Estimated by a model fitted to DFT

Ga(010)/Ti5Si3(10−10) | surrogate r²SCAN+rVV10 (remark: this method has passed no lab check, and failed one on pairs that react) | reversible work per unit area to separate the interface into two free surfaces: 2.5 J/m^2
Pbam Ru5Si3(100) on C2/c Y2SiO5(11-1) | surrogate r²SCAN+rVV10 (remark: this method failed a lab check: work of separation) | work per unit area to separate the interface into two free surfaces: 1.7 J/m^2
rock-salt NdTe(100)/rhombohedral CaUO4(01-12) | surrogate r²SCAN+rVV10 (remark: this method failed a lab check: work of separation) | work per unit area to separate the interface into two free surfaces: 1.3 J/m^2
Sr(001)/GaN(10−10) | surrogate r²SCAN+rVV10 (remark: this method failed its lab check) | reversible work per unit area to separate the interface into two free surfaces: 1.6 J/m^2
cubic LaSn3(111)/β-YSF(0001) | surrogate r²SCAN+rVV10 (remark: this method failed a lab check: work of separation) | work per unit area to separate the interface into two free surfaces: 0.7 J/m^2
Pbam Ru5Si3(110) on I4/mmm Y2BiO2(001) | surrogate r²SCAN+rVV10 | work per unit area to separate the interface into two free surfaces: 3.2 J/m^2
FeB-type ZrGe(001)/hexagonal Ti2AlC(0001) | surrogate r²SCAN+rVV10 | work per unit area to separate the interface into two free surfaces: 3.6 J/m^2
monoclinic Ni5Ge3(100)/rhombohedral CuInO2(01-12) | surrogate r²SCAN+rVV10 (remark: this method failed a lab check: work of separation) | work per unit area to separate the interface into two free surfaces: 1.7 J/m^2
rhombohedral Bi(01-12)/tetragonal Mo5Si3(110) | surrogate r²SCAN+rVV10 | work per unit area to separate the interface into two free surfaces: 2.2 J/m^2
hexagonal Co(0001)/monoclinic LuTaO4(010) | surrogate r²SCAN+rVV10 (remark: this method failed a lab check: work of separation) | work per unit area to separate the interface into two free surfaces: 0.8 J/m^2
orthorhombic IrGe(001)/monoclinic Pd7Se2(10-1) | surrogate r²SCAN+rVV10 | work per unit area to separate the interface into two free surfaces: 3 J/m^2
Pmn21 Cu2MgSiS4(010) on P-3m1 Mg3Nb6O11(10-10) | surrogate r²SCAN+rVV10 | work per unit area to separate the interface into two free surfaces: 1.1 J/m^2